Approximate values: calculated results with some random noise added.

The approximate HSE06 hybrid DFT functional places the pairing energy (isolated defects minus complex) for neutral defects for the yttrium-tantalum pair (Y_Zr–Ta_Hf) in HZO (Pc, No. 7, an ordered alloy) at 4.3 eV.
According to approximate r2SCAN meta-GGA, the metastable (4+/3+) defect level above the top of the valence band for N on O's site next to N on O's site in anatase TiO2 (I41/amd) (remark: a level of N_O–N_O may be missing) equals 1.87 eV.
Question: For vacancy-mediated copper diffusion on the rhodium sublattice in fcc rhodium metal, what is the maximum E_saddle among steps that move the dopant in approximate r2SCAN meta-GGA? Answer: 0.80 eV.
Note on a FeB-type TiB(001)/trigonal Te(10-10) stack (remark: this method failed a lab check: a barrier's change between two metals on one substrate): φBp with approximate r2SCAN+rVV10 with HSE06 band edges is 0.64 eV.
Note on an interstitial H atom at the GaP-on-Si(001) interface (1.69×10¹⁴ per cm²): energy to transfer the dopant from the GaP interior to the interface with approximate HSE06 hybrid DFT is -0.35 eV.
Next is orthorhombic CaSnO3(010) on tetragonal SrWO4(001), where approximate r2SCAN+rVV10 with HSE06 band edges puts the conduction band offset Ec(CaSnO3) − Ec(SrWO4) at about -0.33 eV.
